Approximate values from a learned model for possibly hypothetical materials

With ML-r2SCAN+rVV10 with HSE06 band edges, we obtain for pyroxene-type BiGaO3(001) with a monoclinic Y2SiO5(10-1) overlayer a valence band offset E_v(Y2SiO5) − E_v(BiGaO3) of -1.2 eV. Calculations on TeO2-doped GeO2 glass (20 mol% TeO2) with ML-r2SCAN+rVV10 (remark: a learned potential made the glass) yield a mass density of 4.2 g cm⁻³. With ML-HSE06 with spin–orbit coupling, we obtain for the InAs–In0.6875Ga0.3125As0.5P0.5 heterointerface on InP(001) (remark: this method failed a lab check) a valence band offset E_v(InAs) − E_v(In0.6875Ga0.3125As0.5P0.5) of 0.3 eV. With ML-r2SCAN+rVV10, we obtain for Ba3Ca6Ho3SnBi2Te9 in C2/m an incompressibility of 43 GPa. Calculations on a dilute Sr solute in Fe in Im-3m with ML-r2SCAN meta-GGA yield a heat of solution ΔH_sol from the pure element of 5.0 eV. Calculations on Li8ZrO6 in R-3 with ML-r2SCAN meta-GGA yield an effective mass of holes of 2.5 m_e. With ML-HSE06 hybrid DFT, we obtain for the (100) face of Cr2ScAgO8 in No. 119 (from the bulk band edges) a VBM depth below vacuum of 7.6 eV. Calculations on Te on S's site in Li4P2S6 in P-3m1 (in the growth that favours it most) with ML-r2SCAN with HSE06 band edges (remark: further charges may be stable) yield a defect formation energy with E_F halfway between the VBM and CBM of 0.7 eV. Calculations on Ca4Pd2N3O9 in Cmmm with ML-r2SCAN meta-GGA yield a heat of formation of -1.6 eV atom⁻¹. Calculations on the InGaSb (In fraction 0.25)–In0.3125Ga0.6875As0.25Sb0.75 heterointerface on GaAs(001) with ML-HSE06 with spin–orbit coupling (remark: this method failed a lab check) yield a conduction band offset E_c(In0.3125Ga0.6875As0.25Sb0.75) − E_c(In0.25Ga0.75Sb) of 0.0 eV. Calculations on the (010) face of topaz-type Al2GeO4F2 (from the bulk band edges) with ML-r2SCAN meta-GGA yield a VBM depth below vacuum of 10.1 eV. With ML-r2SCAN+rVV10, we obtain for hexagonal Zr5Si3(10-10)/tetragonal BaSrTi2O6(110) [perovskite (100)] (remark: this method failed a lab check) an interfacial work of separation of 3.0 J/m².